Surrogate-model predictions

Formula & Symmetry & Case & Theory & Result \\
\hline
c-BN & - & Ga-for-B substitution complexed with a Se-for-N substitution (Ga$_{\mathrm{B}}$–Se$_{\mathrm{N}}$) & estimated HSE06 hybrid DFT & E$_{bind}$ (Fermi energy at mid-gap, positive means attraction) -0.39 eV \\
ordered Hf$_{0.5}$Zr$_{0.5}$O$_{2}$ & Pc & Be-for-Zr substitution complexed with a N-for-O substitution (Be$_{\mathrm{Zr}}$–N$_{\mathrm{O}}$), ordered alloy & ML-predicted HSE06 hybrid DFT & E$_{bind}$ (Fermi energy at the conduction band edge, positive means attraction) -0.44 eV \\